Estimated by a model fitted to DFT

Within surrogate r2SCAN+rVV10, a Cs₂PtC₂(101̄0)/perovskite CaSnO₃(001) junction is found to have an ideal work of separation of 0.56 J/m^2.

the interface between Nb(110) and IrSi(011) (MnP type) was studied in surrogate r2SCAN+rVV10 (remark: this method has passed no lab check, and failed one on pairs that react), where its ideal work of separation equals 4.2 J/m^2.

a CuBr(110)/Ca₃BiN(110) junction was studied in surrogate r2SCAN+rVV10, where its ideal work of separation equals 0.65 J/m^2.

Within surrogate r2SCAN+rVV10, a Sb(0001)/Er₂O₂Se(011̄1) junction (remark: this method failed a lab check: work of separation) is found to have an ideal work of separation of 0.27 J/m^2.

Within surrogate r2SCAN+rVV10, a NbB₂(0001)/Zr₂Ni(110) junction is found to have an ideal work of separation of 6.28 J/m^2.

P63/mmc Ti2AlN(10-10) on Fm-3m ScAs(100) was studied in surrogate r2SCAN+rVV10, where its ideal work of separation equals 1.16 J/m^2.

Within surrogate r2SCAN+rVV10, a RuB₂(110)/ScB₂(0001) junction is found to have an ideal work of separation of 4.59 J/m^2.

the interface between W(110) and CaSnO₃(001) (orthorhombic perovskite type) was studied in surrogate r2SCAN+rVV10 (remark: this method failed a lab check: a work of adhesion's change between two substrates), where its ideal work of separation equals 3.23 J/m^2.

Within surrogate r2SCAN+rVV10, the interface between Rh(111) and Zr-terminated CaZrO₃(010) (orthorhombic perovskite type) (remark: this method failed a lab check: a work of adhesion's change between two substrates) is found to have an ideal work of separation of 1.7 J/m^2.

a NbGa₃(001)/Mo₂GaC(0001) junction was studied in surrogate r2SCAN+rVV10, where its ideal work of separation equals 4.78 J/m^2.

an In(101)/SrPd₅(112̄1) junction was studied in surrogate r2SCAN+rVV10, where its ideal work of separation equals 2.72 J/m^2.

a Bi₂Te₂S(0001)/CdF₂(111) junction was studied in surrogate r2SCAN+rVV10, where its ideal work of separation equals 0.28 J/m^2.